{"compound": "Rh", "space_group": "P6₃/mmc, #194", "system": "(101̄2) surface plane", "method": "ML-r²SCAN", "directionally averaged tensile surface stress [N/m]": 2.94}
{"compound": "GeNi₄P₂Sr", "space_group": "P4/mmm, #123", "system": "(001) surface plane", "method": "ML-r²SCAN", "directionally averaged tensile surface stress [N/m]": 0.81}
{"compound": "O₄Sr₂Ti", "space_group": "I4/mmm, #139", "system": "(101) surface plane", "method": "ML-r²SCAN+U", "directionally averaged tensile surface stress [N/m]": 0.76}
{"compound": "OSi₆", "space_group": "P6̄m2, #187", "system": "(112̄0) surface plane", "method": "ML-r²SCAN", "directionally averaged tensile surface stress [N/m]": 0.09}
{"compound": "AlNTi₆", "space_group": "R3̄, #148", "system": "(0001) surface plane", "method": "ML-r²SCAN", "directionally averaged tensile surface stress [N/m]": 1.13}
{"compound": "K₁₈Mn₆N₉P₂", "space_group": "P4/m, #83", "system": "(210) surface plane", "method": "ML-r²SCAN", "directionally averaged tensile surface stress [N/m]": 0.21}
{"compound": "BaOs₁₀Pt₆", "space_group": "I4/mmm, #139", "system": "(101) surface plane", "method": "ML-r²SCAN", "directionally averaged tensile surface stress [N/m]": 2.28}
{"compound": "F₇KRb₂Zn₂", "space_group": "I4/mmm, #139", "system": "(103) surface plane", "method": "ML-r²SCAN", "directionally averaged tensile surface stress [N/m]": 0.35}
{"compound": "Y2NiSn2", "space_group": "C2/m", "system": "(001) surface", "method": "ML-r²SCAN", "directionally averaged tensile surface stress [N/m]": 1.35}
{"compound": "N₃Re₂", "space_group": "P6₃/mmc, #194", "system": "(0001) surface plane", "method": "ML-r²SCAN+rVV10", "directionally averaged tensile surface stress [N/m]": 0.79}
{"compound": "NbZr₅", "space_group": "Cmmm, #65", "system": "(021) surface plane", "method": "ML-r²SCAN", "directionally averaged tensile surface stress [N/m]": 1.40}
{"compound": "Al₂CaCu₂", "space_group": "I4/mmm, #139", "system": "(103) surface plane", "method": "ML-r²SCAN", "directionally averaged tensile surface stress [N/m]": 0.34}
{"compound": "In₂Nb", "space_group": "Immm, #71", "system": "(110) surface plane", "method": "ML-r²SCAN", "directionally averaged tensile surface stress [N/m]": 2.05}
{"compound": "SSc", "space_group": "Pmmn, #59", "system": "(010) surface plane", "method": "ML-r²SCAN", "directionally averaged tensile surface stress [N/m]": 0.92}
{"compound": "Cu₂NiSe₄Sn", "space_group": "P1, #1", "system": "(101) surface plane", "method": "ML-r²SCAN+rVV10", "directionally averaged tensile surface stress [N/m]": 0.28}
{"compound": "Zr2NiAl8", "space_group": "P4/mmm", "system": "(001) surface", "method": "ML-r²SCAN", "directionally averaged tensile surface stress [N/m]": 2.04}